ML-r²SCAN+rVV10 gives YBeIn [P-62m] an atomization energy per atom of 3.96 eV/atom.